compound; symmetry; case; method; phonon thermal conductivity parallel to c [W/m-K]
Ni2TcGeS6; R3; at 300 K; ML-r2SCAN+U; 7.0
Ba21Ra3In8N24; R3; at 300 K; ML-r2SCAN; 0.89
Ag2TiSO6; R3; at 300 K; ML-r2SCAN; 0.93
Li2CuMoPtF12; R3; at 300 K; ML-r2SCAN+U; 1.85